A fitted model's guesses for possibly hypothetical materials (not calculations)

ML-r²SCAN+rVV10 with HSE06 band edges gives O$_{Sb}$ in OSb$_{2}$Te$_{2}$ (R$\bar{3}$m, No. 166) (in the growth environment that most promotes this defect) (remark: further charges may be stable) a formation energy for E$_{F}$ in the middle of the band gap of 1.38 eV. ML-r²SCAN with HSE06 band edges predicts that As on Si's site in SiC (R3m) (in the growth that favours it most) (remark: further charges may be stable) has a formation energy for E$_{F}$ in the middle of the band gap of 1.49 eV. ML-r²SCAN with HSE06 band edges predicts that Se on P's site in ScSi2P6 (Cmc21) (in the growth that favours it most) (remark: further charges may be stable) has a formation energy for E$_{F}$ in the middle of the band gap of 0.87 eV. ML-r²SCAN+rVV10 with HSE06 band edges predicts that I on Te's site in RhGeTe3 (R-3) (in the growth that favours it most) (remark: further charges may be stable) has a formation energy for E$_{F}$ in the middle of the band gap of 1.71 eV. an ML model of the study of a defect (r²SCAN, against HSE06's band edges) gives Be$_{Al}$ in Al$_{5}$GaIn$_{5}$S$_{17}$ScTe (P1, No. 1) (remark: further charges may be stable) a defect formation energy (DFE) with E$_{F}$ at the center of the band gap, under defect-favoring growth conditions of 0.76 eV. an ML model of the study of a defect (r²SCAN+rVV10, against HSE06's band edges, with one trapped carrier's self-interaction removed) predicts that F$_{Te}$ in beryllium cadmium telluride BeCd$_{3}$Te$_{4}$ (Amm2, No. 38) (remark: further charges may be stable) has a defect formation energy (DFE) with E$_{F}$ at the center of the band gap, under defect-favoring growth conditions of 2.12 eV. ML-r²SCAN+rVV10 with HSE06 band edges gives Ag on Bi's site in Tl3Ag2BiTe6I2 (P-1) (in the growth that favours it most) (remark: further charges may be stable) a formation energy for E$_{F}$ in the middle of the band gap of 0.37 eV. an ML model of the study of a defect (r²SCAN, against HSE06's band edges) predicts that Bi on Si's site in Si19Te8 (R3c) (remark: further charges may be stable) has a defect formation energy (DFE) with E$_{F}$ at the center of the band gap, under defect-favoring growth conditions of 1.33 eV.